Output of a DFT surrogate for known or invented materials.

Calculations on the (213) surface of RbCuBr3 (I4/mmm) with an ML model of the study of adsorption in HSE06 (starting from r2SCAN's structures) yield an adsorption energy E_ads of H2O calculated with the HSE06 hybrid functional of -0.30 eV.
With ML-r2SCAN, we obtain for Lu3Re3HC4 (P2/c, No. 13) a bulk modulus K of 194 GPa.